# Surrogate-model predictions for real and hypothetical materials (not simulated directly)

Q: What does ML-RPBE give for the Sr7Al2InSn (001) surface (space group P2_1, #4)?
A: The RPBE ΔE_ads(*H) is -0.52 eV.

Q: What does ML-r2SCAN+rVV10 with HSE06 band edges give for cubic C (100) contacted by Pd13Te3 (100) (remark: this method failed a lab check)?
A: The electron injection barrier is 4.18 eV.

Q: What does ML-r2SCAN+rVV10 give for amorphous boron titanium oxide (B0.92Ti0.08O1.54) (remark: a learned potential made the glass)?
A: The elastic modulus is 35.9 GPa.

Q: What does ML-r2SCAN+rVV10 with HSE06 band edges give for BiF3 (010) contacted by Pm (0001) (remark: this method failed a lab check; 4f levels left out)?
A: The electron injection barrier is 1.36 eV.

Q: What does ML-r2SCAN give for TiW8Si (space group Cmmm, #65)?
A: The shear modulus is 135 GPa.

Q: What does ML-r2SCAN+D4 give for the Bi2Te2S (0001) surface (space group R-3m, #166)?
A: The IP is 5.51 eV.

Task: estimate the ML-r2SCAN+rVV10 result for LaBO3 (011)/HfO2 (011) (Pbca) (remark: this method failed a lab check).
Answer: separation work 1.87 J m-2

Q: What does ML-r2SCAN give for Lu3Si5 on AlGaAs2(001)?
A: The specific interface energy γ_i is 0.09 J m-2.

Task: estimate the ML-r2SCAN+U result for Mn2Nb2O7 (space group P-1, #2).
Answer: hole eff. mass 9.9 m₀

Q: What does ML-r2SCAN with HSE06 band edges give for Ni on Mg's site in Sr2Mg2O2SeS (space group P3m1) (remark: further charges may be stable)?
A: The charge-state transition level (0/-) referenced to the VBM is 2.74 eV.

Q: What does ML-LDA give for TiTaNb2C4 (space group F-43m, #216)?
A: The shear modulus is 220 GPa.

Q: What does ML-r2SCAN with HSE06's shift give for amorphous Ga25Te48Se27 (remark: a learned potential made the glass; this method failed a lab check)?
A: The estimated Tauc gap is 0.79 eV.